Estimated by a model fitted to DFT

4H-SiC, complex of substitutional phosphorus on the carbon site and a silicon monovacancy by ML-HSE06 (remark: shallow levels aren't counted) → (+1/0) thermodynamic transition level above the valence band edge 0.45 eV
alpha-Al$_{2}$O$_{3}$, complex of substitutional lithium on the aluminum site and an oxygen interstitial by surrogate HSE06 → complex binding energy for (Li$_{\mathrm{Al}}$-O$_{\mathrm{i}}$)[0] formed from Li$_{\mathrm{Al}}$[−1] + O$_{\mathrm{i}}$[+1] (isolated defects minus complex) 2.12 eV